# Neural-network predictions for materials that may not exist

tetragonal KNaAl₂Te₄ (space group P4/mcc), Kᵢ center by ML-r²SCAN+rVV10 with HSE06 band edges (remark: further charges may be stable) → transition level above valence band (0/-1) 2.27 eV
rhombohedral ZnHfO₃ (space group R3̄), Va_O center by ML-DD-RSH-CAM (remark: further charges may be stable) → transition level above valence band (0/-1) 6.18 eV
monoclinic YAl₇N₈ (space group Cm), Mg_Al center by ML-r²SCAN with HSE06 band edges (remark: further charges may be stable) → transition level above valence band (0/-1) 1.01 eV
Ag2Al2TeS3 (space group C2), S vacancy by ML-r²SCAN+rVV10 with HSE06 band edges (remark: further charges may be stable) → transition level above valence band (0/-1) 2.24 eV
cubic LaPtSb (space group F4̄3m), B_La center by ML-r²SCAN with HSE06 band edges (remark: further charges may be stable) → transition level above valence band (0/-1) 0.60 eV
trigonal ZnScGaZrN₄ (space group P3m1), Va_Ga center by ML-r²SCAN with HSE06 band edges (remark: further charges may be stable) → transition level above valence band (0/-1) 0.52 eV
Li3SbS3 (space group Pna21), S vacancy by ML-DD-RSH-CAM (remark: further charges may be stable) → transition level above valence band (0/-1) 3.33 eV
cubic NaCaCrH₆ (space group F4̄3m), Va_H center by ML-r²SCAN with HSE06 band edges (remark: further charges may be stable) → transition level above valence band (0/-1) 3.92 eV